compound & space group & system & theory & remark & (0/−) charge transition level above the VBM [eV] \\
\hline
Al$_{2}$GeTe & No. 164 & $\mathrm{V_{Te}}$ & ML-DD-RSH-CAM & further charges may be stable & 0.75 \\
Cu2MgSiSeS3 & Cm & Li on Mg's site & ML-r²SCAN with HSE06 band edges & further charges may be stable & 0.18 \\
zinc gallium selenide (ZnGa$_{2}$Se$_{4}$) & No. 82 & $\mathrm{N_{Se}}$ & ML-r²SCAN with HSE06 band edges & further charges may be stable & 0.81 \\
AlNaSe$_{2}$ & No. 122 & $\mathrm{V_{Se}}$ & ML-DD-RSH-CAM & further charges may be stable & 3.98 \\
Mg2ZnSe2S & Cmc21 & Li on Mg's site & ML-r²SCAN with HSE06 band edges & further charges may be stable & 0.94 \\
Hf$_{2}$Ga$_{2}$Ca$_{2}$O$_{9}$ & No. 60 & $\mathrm{Ga_{Hf}}$ & ML-r²SCAN with HSE06 band edges & further charges may be stable & 1.56 \\
MgBaTe$_{2}$ & No. 62 & $\mathrm{Cu_{Mg}}$ & ML-r²SCAN+rVV10 with HSE06 band edges & further charges may be stable & 0.49 \\
Al$_{2}$Ca$_{5}$P$_{6}$ & No. 55 & $\mathrm{C_{P}}$ & ML-r²SCAN with HSE06 band edges & further charges may be stable & 0.50 \\
Zr3SiO8 & I-42m & Zr vacancy & ML-HSE06 & further charges may be stable & 1.69 \\
TaPbO$_{3}$F & No. 14 & $\mathrm{V_{O}}$ & ML-HSE06 & further charges may be stable & 4.04 \\
chalcopyrite silver indium telluride & - & $\mathrm{Te_{In}}$ & ML-HSE06 & further charges may be stable & 0.64 \\
Zn$_{2}$CdTe$_{2}$Se & No. 36 & $\mathrm{Co_{Cd}}$ & ML-HSE06 & further charges may be stable & 1.65 \\
monoclinic calcium gallate & - & $\mathrm{Mg_{Ga}}$ & ML-HSE06 & further charges may be stable & 1.16 \\
leiteite zinc metaarsenite & - & $\mathrm{N_{O}}$ & ML-HSE06 & further charges may be stable & 1.73 \\
Cu2ZnSiS4 & I-42m & F on S's site & ML-DD-RSH-CAM & further charges may be stable & 2.43 \\
scandium tantalate (ScTaO$_{4}$) & No. 30 & $\mathrm{Mg_{Sc}}$ & ML-r²SCAN with HSE06 band edges & further charges may be stable & 1.03 \\
dysprosium vanadate (DyVO$_{4}$) & No. 141 & antisite vanadium on the dysprosium sublattice & ML-DD-RSH-CAM & further charges may be stable; 4f levels left out & 4.36 \\
yttria (Y$_{2}$O$_{3}$) & No. 206 & $\mathrm{F_{O}}$ & ML-HSE06 & further charges may be stable & 5.54 \\
ZrCaGeO$_{5}$ & No. 2 & $\mathrm{C_{O}}$ & ML-r²SCAN with HSE06 band edges & further charges may be stable & 3.38 \\
Ti$_{3}$Y$_{4}$O$_{12}$ & No. 1 & $\mathrm{Mg_{Y}}$ & ML-HSE06 & further charges may be stable & 0.97 \\
Mg4BeSi5F30 & P1 & F vacancy & ML-DD-RSH-CAM & further charges may be stable & 9.34 \\
barium bismuth niobate (BaBi$_{2}$Nb$_{2}$O$_{9}$) & No. 36 & $\mathrm{Cr_{Nb}}$ & ML-HSE06 & further charges may be stable & 1.35 \\
In$_{3}$PO$_{4}$ & No. 173 & $\mathrm{Pt_{In}}$ & ML-r²SCAN with HSE06 band edges & further charges may be stable & 0.29 \\
CaMg3GeAs2N2 & I-42d & N vacancy & ML-HSE06 & further charges may be stable & 1.76 \\